Surrogate-model predictions

cubic LaNi2(111)/orthorhombic HfSi2(010) interface by ML-predicted r2SCAN+rVV10 => work of separation W_sep 3.2 J/m2
hexagonal Cd(10-11)/zinc-blende ZnTe(110) interface by ML-predicted r2SCAN+rVV10 (remark: this method failed a lab check: work of separation) => work of separation W_sep 0.7 J/m2